Rough figures, taken from calculations and perturbed at random

[approximate HSE06] monoclinic HfO2 [P21/c], C on O's site next to Nb on Hf's site: CBM-referenced depth of ε(-1/-2) = 0.45 eV
[approximate HSE06] alpha-GaN, P occupying one N site directly beside P occupying one N site: +2/0 level below the conduction band minimum = 2.37 eV